The numbers that follow are not calculations or measurements: all are machine-learned estimates of what the specified method would give. Some random noise has been added.

At the ML-estimated HSE06 level, the pairing energy (isolated neutral defects minus neutral pair, positive if bound) for the Al interstitial and Ta at an interstitial site in adjacent positions in the LaAlO3 (R-3c) lattice is about 1.1 eV.
For zinc-blende InP containing an interstitial Hf atom and Li at an interstitial site as nearest neighbours, the pair binding strength (energy by which the neutral pair lies below its separate neutral constituents) at the ML-estimated HSE06 level of theory is 0.6 eV.
If ML-estimated HSE06 is used for Na on the Al sublattice immediately neighbouring interstitial Cr in α-Al2O3, the resulting pair binding energy (neutral charge states, negative if unbound) is 7.1 eV.
If you need the neutral complex binding energy for a complex of the W interstitial and an extra Ni atom between lattice sites at nearest-neighbour separation in tetragonal SrTiO3, ML-estimated HSE06 gives 1.01 eV.
If you need the pair binding strength (energy by which the neutral pair lies below its separate neutral constituents) for AlN with interstitial Cl sitting right next to substitutional C on the Al site, ML-estimated HSE06 gives 4.82 eV.
